Output of a DFT surrogate for real and hypothetical materials (not simulated directly)

orthorhombic BaPdS2(010)/zinc-blende BeTe(110) heterostructure / ML-r2SCAN+rVV10 with HSE06 band edges / valence offset (film less substrate): -0.51 eV
La(111) on LaScO3(001) (orthorhombic perovskite structure) / ML-r2SCAN+rVV10 with HSE06 band edges / electron barrier: 1.37 eV